The ML-estimated formation energy characteristic of lithium magnesium chloride (Li6MgCl8) is -2.13 eV/atom.
zirconium scandium nitride (Zr0.6Sc0.4N0.56) is known to have a room-temperature ML-estimated formation energy of -1.6 eV/atom.
Yes — the room-temperature ML-estimated heat of formation of Pn-3m Cu1.7Zn0.3S is -0.32 eV/atom.
magnesium telluride (Mg5Te3) has an ML-estimated formation enthalpy per atom of -0.70 eV/atom at room temperature.
Hint: platinum nitride (Pt2N6) has an ML-estimated formation energy of 0.65 eV per atom.
The ML-estimated formation enthalpy of SbXe2Cl9 is generally given as -0.44 eV/atom.
The ML-estimated enthalpy of formation from the elements exhibited by AlSF3O2 is -2.59 eV/at..
Quick answer: intermetallic CuBe5 has a room-temperature ML-estimated enthalpy of formation of -0.03 eV atom⁻¹.
As discussed, the ML-estimated enthalpy of formation of GeAl2 is -0.11 eV per atom.